Surrogate-model predictions

| Compound | System | Functional | Remark | Result |
|---|---|---|---|---|
| 4H-CSi | F-Mg pair (F_C–Mg_Si) | surrogate DFT-HSE06 | - | pairing energy for neutral defects (energy released on pairing) 5.74 eV |
| ferroelectric orthorhombic HfO2 | Ag-vacancy pair (Ag_Hf–V_O) | ML-DFT-HSE06 | shallow levels aren't counted | ε(-3/-4) − E_v 5.75 eV |